Learned estimates of DFT results for known or invented materials (not simulated directly).

When the (101) surface of Ac3CdRu4O14 (space group P4/mmm) is calculated with ML-DFT (r2SCAN), the surface energy is 1.23 J/m2.